Neural-network predictions for materials that may not exist (not calculations)

1. ScN3·6H2O (space group P21/c): ML-r²SCAN+rVV10 predicted bandgap energy 5.0 eV
2. Zr₃Be₂B₄ (zirconium beryllium boride) (space group P6̄2m, #189), (112̄1) surface: ML-r2SCAN γ_surf 2.8 J m-2
3. MnAu₈Al₂ intermetallic (space group Immm, #71): ML-r2SCAN predicted bandgap energy 0.0 eV
4. In₀.₆₂₅Al₀.₃₇₅As/In₀.₈₁₂₅Al₀.₁₈₇₅As₀.₅P₀.₅ interface on InP(110): ML-HSE06+SOC (remark: this method failed a lab check) conduction-band edge of In₀.₈₁₂₅Al₀.₁₈₇₅As₀.₅P₀.₅ above that of In₀.₆₂₅Al₀.₃₇₅As -0.1 eV
5. Sr₃Li₆Ta₂O₁₁ (strontium lithium tantalum oxide) (space group R3̄c, #167), T = 300 K: ML-r2SCAN phonon thermal conductivity of the isotopically pure crystal 2.8 W m-1 K-1
6. In₀.₅₆₂₅Al₀.₄₃₇₅P/GaP₀.₅₆₂₅Sb₀.₄₃₇₅ interface on AlAs(001): ML-HSE06+SOC (remark: this method failed a lab check) conduction-band edge of GaP₀.₅₆₂₅Sb₀.₄₃₇₅ above that of In₀.₅₆₂₅Al₀.₄₃₇₅P 0.2 eV
7. Zn₃₅SnTe₃₆ (zinc tin telluride) (space group P3m1, #156), (112̄0) surface: ML-r²SCAN+rVV10 γ_surf 0.4 J m-2
8. amorphous TiTeSe (atomic ratio Ti:Te:Se = 15:62:23): ML-r²SCAN+rVV10 (remark: a learned potential made the glass) elastic modulus 22 GPa
9. Sr₃Sn₅ intermetallic (space group Cmcm, #63), (010) surface: ML-PBEsol work function Φ 2.9 eV
10. CdP₂ (cadmium phosphide) (space group Pna2₁, #33), C substituting for P: ML-HSE06 (remark: further charges may be stable) (0/−) acceptor level above the valence band 0.5 eV
11. Mo₂Ni₅Pt₅ intermetallic (space group C2/m, #12): ML-r2SCAN bulk elastic modulus 256 GPa
12. Mg₃Tb₂Ge₅ (magnesium terbium germanide) (space group Cmcm, #63): ML-r2SCAN shear elastic modulus 36 GPa